Surrogate-model predictions

| Formula | Method | Remark | Work of separation [J/m^2] |
|---|---|---|---|
| Pnnm CuSe2(010) on Pna21 BeSiN2(010) | ML-estimated r2SCAN+rVV10 | this method failed a lab check: work of separation | 0.83 |
| Cmcm LaRh(010)/I-42d CdSiAs2(110) interface | ML-estimated r2SCAN+rVV10 | this method failed a lab check: work of separation | 1.57 |
| P63/mmc RhTe(10-10) on Fddd BaAu2P4(001) | ML-estimated r2SCAN+rVV10 | this method failed a lab check: work of separation | 0.87 |
| I4/m Ti5Se4(110)/Fm-3m CdO(100) interface | ML-estimated r2SCAN+rVV10 | this method failed a lab check: work of separation | 1.82 |
| R-3m Ti5Al2C3(0001)/I-42d CuGaS2(101) interface | ML-estimated r2SCAN+rVV10 | this method failed a lab check: work of separation | 3.21 |
| Fm-3m Ir(110) on P63/mmc MoSe2(0001) | ML-estimated r2SCAN+rVV10 | this method failed a lab check: work of separation | 1.47 |
| I4/mcm Zr2Si(101)/Fm-3m TiN(100) interface | ML-estimated r2SCAN+rVV10 | - | 1.8 |
| Pm-3m ScPt(110)/I4_1/amd Sn(101) interface | ML-estimated r2SCAN+rVV10 | - | 2.02 |
| Pm-3m HoTl(110) on P6/mmm YSi2(10-10) | ML-estimated r2SCAN+rVV10 | - | 1.84 |
| P4_32_12 Y2Ge2O7(001)/Fm-3m RbBr(100) interface | ML-estimated r2SCAN+rVV10 | - | 0.56 |
| Immm RbO(011)/Pnnm FeAs2(010) interface | ML-estimated r2SCAN+rVV10 | - | 0.37 |
| P6_3mc InN(11-20)/Pnma CuSbS2(001) interface | ML-estimated r2SCAN+rVV10 | - | 1.24 |